Estimates, from a fitted model

Columns: ML-estimated enthalpy of formation [eV/atom]; ML-estimated thermal expansion coefficient α [ppm/K]; ML-estimated volume per atom [Å³ per atom]; ML-estimated Hill shear modulus [GPa]
tetragonal CsTcO4 [I41/a] | -1.78 43.1 21 7.8
Mg2C | -0.06 10.7 13.5 88
TaI5 | -0.47 31.1 39 7.1
SrK2Se4 | -1.29 25.8 31 12.9
Yb14Ge19 | -0.72 15.4 22 37.1
TbGdO3 | -3.82 9.3 14.4 73
Rb2NaLuCl6 | -2.44 31.8 29 11.6
Ho6O | -0.92 12.0 26 34.5
NbB0.3952O0.5688 | -1.58 7.3 11.8 140
K5P2H3F18 | -2.79 35.4 14.2 8.0
HN3 | 0.43 46.6 10.9 6.0
Ni4Ce5 | -0.35 14.2 22 15.6
Li3CoO3 | -1.84 17.5 9.3 46.1
Cu2NiSnS4 | -0.45 9.8 19.2 26.5
La2LuS2F5 | -3.75 14.7 16.5 48.3
ScSmAl2O8 | -3.18 6.6 11.2 81
Ti3Te8 | -0.67 16.4 27 19.8
Li3Mn2B3F20 | -2.89 24.3 11.9 13.5
S2N2O | 0.15 30.4 16.9 6.7
KRb2BiCl6 | -1.75 31.6 33 7.8
Ba4CuO6 | -2.39 14.4 17.4 35.6
Ca4In0.92Ag0.948Pb0.08 | -0.38 21.0 32 15.2
CoS3 | -0.44 11.2 15.5 72
GdCoO2.768Fe0.2 | -2.59 9.7 11.8 63